Estimates, from a fitted model

For each compound: ML-estimated ΔH_f [eV/at.]; ML-estimated thermal conductivity [W/(cm K)]
monoclinic strontium hexafluorozirconate (No. 14) -4.10, 0.0216
CeMn2O6 -2.56, 0.054
MgBi4S2O5 -1.30, 0.0112
Ir6NiO13 -0.86, 0.462
P2Ca3S8 (Cmce) -1.38, 0.0179
orthorhombic BiS0.91Se0.09I (No. 62) -0.40, 0.0066
K2Tm6C2O13 -3.23, 0.0171
cesium tetrachloroaurate -1.09, 0.0069
VAgN2 -0.34, 0.067
Ca9.33Gd0.7Fe2.84 (I-43m) -0.01, 0.0357
PtRb -0.11, 0.149
Cs3CoCu3Cl11 -1.40, 0.0065
BaFeO10Se4 -1.41, 0.0158
MoSi3 -0.35, 0.159
LaTeF -2.99, 0.0252
CoP2S6 -0.38, 0.0439
Ba3FFeO4 -2.90, 0.0192
Tb3Te28 -0.36, 0.051
PrPt2.61Zn0.39 -0.90, 0.132
BrK2O4PrSn -2.44, 0.0167
orthorhombic Ba2F2O3Pd (No. 62) -2.51, 0.0181
ErITe -1.55, 0.0155
RhSrO4 -1.51, 0.0253
Mg9Sc6Nb2O23 -3.40, 0.0396
YSi3 -0.43, 0.191
AgSc3 -0.19, 0.063
CuHfO3 -2.59, 0.0406
Ge2Os -0.10, 0.061
Co2Ti5 -0.22, 0.070
CdZr -0.18, 0.294
Na3AlN2 (Ia-3) -0.60, 0.0427
TlAs 0.00, 0.0390